Estimates, from a fitted model

# ML-estimated direct gap [electron volts]; ML-estimated Debye temperature θ_D [K]
Cs2AgBiCl1.14I4.86 2.2 123
CaTb2O4 5.3 408
AlZn3Br9 4.8 139